We used a machine-learned model to estimate what the named method would give for every value below; these are not calculations or measurements. Some random noise has been added.

The estimated HSE06 functional places the trap binding energy (last interstitial only, all species neutral, positive if trapped) for the complex formed when an extra F atom between lattice sites joins the C3V cluster in Si (Fd-3m) at 3.61 eV.
[estimated HSE06] The binding energy for the nearest-neighbour configuration of substitutional C on the Si site and interstitial Sc in silicon (remark: all defects neutral) is 0.19 eV.
In this work, the interstitial trapping energy (energy before capture minus energy after, neutral charge states throughout) for one H atom in an interstitial position bound to a monovacancy with one Zn substituted in its first shell in silicon at the estimated HSE06 level is 2.3 eV.
Modelling Ge (Fd-3m) with the Ti_Ge substitutional defect sitting right next to substitutional W on the Ge site with estimated HSE06, one finds that the pair stabilization energy (energy saved by combining two neutral defects into a neutral complex) is about 1.22 eV.
For the dopant-decorated vacancy As2SnV in silicon, the overall cluster binding energy (all species neutral, positive when more stable than the fully separated parts) expected from estimated HSE06 is 4.4 eV.
For a system consisting of the Ag interstitial held at the vacancy-dopant cluster Ga4V in silicon (remark: all defects neutral), the estimated HSE06 stepwise interstitial binding energy is 3.1 eV.
For a single O interstitial next to Se on a host lattice site in silicon, the estimated HSE06 complex binding energy (sum of the two neutral formation energies minus that of the neutral pair) is about 0.6 eV.
Result for an extra O atom between lattice sites as a nearest neighbour of one Mg atom in place of a host Ge atom in SiGe (F-43m) (remark: all defects neutral), estimated HSE06 level, binding energy: about 1.7 eV.
Within the estimated HSE06 approximation, the complex binding energy (sum of the two neutral formation energies minus that of the neutral pair) for SiGe with the Mn_i defect sitting right next to substitutional Ru on the Ge site takes the value 1.98 eV.
In the case of a single Cu interstitial added to the vacancy-centred As2V cluster in silicon (remark: all defects neutral), the binding energy of the added interstitial from estimated HSE06 is 3.5 eV.
System: SiGe, ordered as zinc blende (the real alloy is random) containing an extra H atom between lattice sites and Na on the Ge sublattice as nearest neighbours; functional: estimated HSE06; pair binding strength (energy by which the neutral pair lies below its separate neutral constituents): 2.3 eV.
Here the binding energy (separated minus paired, all defects neutral) for the nearest-neighbour configuration of substitutional C on the Ge site and substitutional P on the Ge site in SiGe, ordered as zinc blende (the real alloy is random) is given by estimated HSE06 as 0.4 eV.
For a system consisting of SiGe, ordered as zinc blende (the real alloy is random) containing Sr substituting for Si and Pt occupying one Si site as nearest neighbours, the estimated HSE06 binding energy (energy released when two neutral defects form a neutral pair) is 1.1 eV.
For the first-neighbour pair formed by an interstitial W atom and Nb occupying one Ge site in Ge, we find the estimated HSE06 association energy (energy released on pairing, with all species neutral) to be about 2.03 eV.
The defect-pair binding energy (all species neutral, positive for attraction) that estimated HSE06 assigns to the nearest-neighbour pair of a single Nb interstitial and the Ti_i defect in germanium is about 1.52 eV.
With exchange and correlation described by estimated HSE06, the binding energy (drop in energy from two distant neutral defects to one neutral pair) for the nearest-neighbour pair of a single Mo atom replacing Ge and substitutional W on the Ge site in Ge (Fd-3m) is about 1.3 eV.
With exchange and correlation described by estimated HSE06, the binding energy (neutral pair relative to its separate neutral parts, positive if bound) for a single Pt atom replacing Ge and an interstitial N atom side by side in SiGe, ordered as zinc blende (the real alloy is random) is about 1.35 eV.
Result for one Li atom in an interstitial position held at the vacancy-dopant cluster N4V in Ge, estimated HSE06 level, interstitial binding energy (relative to the existing neutral cluster and a distant neutral interstitial, positive if bound): 1.67 eV.
